formula  symmetry  method  high-frequency relative permittivity
BaBiO(PO4)  P-1  ML-r²SCAN  3.40